Surrogate-model predictions

Task: estimate the surrogate r2SCAN result for Zn_i migration in monoclinic ZrO2 (q = +2).
Answer: migration barrier 2.16 eV

Q: What does ML-predicted r2SCAN give for Br_i migration in rutile SnO2 (q = -1)?
A: The migration barrier is 0.3 eV.

Task: estimate the surrogate r2SCAN result for Zr migration by the interstitial mechanism in Si3N4 (space group P63/m) (β-phase, charge +4).
Answer: migration barrier 0.68 eV

Task: estimate the ML-predicted HSE06 result for Ta_i migration in anatase TiO2 (q = +2).
Answer: migration barrier 1.53 eV

Task: estimate the surrogate r2SCAN result for Au_i migration in Ge (q = -1).
Answer: migration barrier 0.53 eV

Q: What does ML-r2SCAN give for Si_i migration in ZnTe (q = +4)?
A: The migration barrier is 1.51 eV.

Q: What does ML-predicted HSE06 give for Cr_i migration in polar orthorhombic HfO2 (q = +1)?
A: The migration barrier is 2.74 eV.

Task: estimate the estimated r2SCAN result for O_i migration in GaN (q = +2).
Answer: migration barrier 1.98 eV